Estimates, from a fitted model

For each compound: ML-estimated electron effective mass [m₀]; ML-estimated total thermal conductivity [W/m·K]; ML-estimated bandgap [eV]
Bi2TaRbSe6 is 0.53 0.486 0.80